Machine-learning estimates, not calculations

Crystal, Space group, Case, Theory, Remark, Result
α-quartz GeO2, P3121, P on Ge's site next to Se on O's site, ML-HSE06, shallow levels aren't counted, trap level E_t − E_v (+/-) 4.73 eV
cubic ceric oxide, -, Cd_Ce–Cu_i center, estimated HSE06, -, pair binding energy for Cd_Ce[2-] + Cu_i[+] -> (Cd_Ce-Cu_i)[-] (positive if bound) 1.02 eV
HfO2, P21/c, "W migration by the interstitial mechanism, monoclinic, charge +3", ML-HSE06, -, migration barrier 2.85 eV
alpha-Al2O3, R-3c, Be on Al's site next to F on O's site, ML-predicted HSE06, shallow levels aren't counted, trap level E_t − E_v (0/2-) 7.96 eV
Si2N2O, Cmc21, Sr on Si's site next to interstitial K, estimated HSE06, shallow levels aren't counted, trap level E_t − E_v (-/3-) 6.55 eV
h-boron nitride, P6_3/mmc, Re_B–Cu_i center, ML-predicted HSE06, shallow levels aren't counted, trap level E_t − E_v (+/0) 3.1 eV
cubic scandium sesquioxide, -, Br_O–Nb_Sc center, ML-HSE06, -, pair binding energy for Br_O[-] + Nb_Sc[0] -> (Br_O-Nb_Sc)[-] (positive if bound) 0.99 eV
wurtzite beryllium monoxide, P6_3mc, "migration of the Re_Be–V_Be pair, singly negative", ML-estimated HSE06, -, migration barrier 2.79 eV
cubic zinc telluride, -, S_Te–Fe_i center, estimated HSE06, -, pair binding energy for S_Te[0] + Fe_i[2+] -> (S_Te-Fe_i)[2+] (positive if bound) 0.18 eV
2H-moly disulfide, -, Si_Mo–V_Mo center, surrogate HSE06, shallow levels aren't counted, trap level E_t − E_v (2-/3-) 1.25 eV
zinc-blende aluminium arsenide, F-43m, Mn_Al–Mn_Al center, ML-estimated HSE06, -, pair binding energy for neutral defects (positive if bound) 0.3 eV
bixbyite diindium trioxide, Ia-3, "silicon hopping between interstitial positions, net charge 0", ML-r2SCAN, -, migration barrier 1.63 eV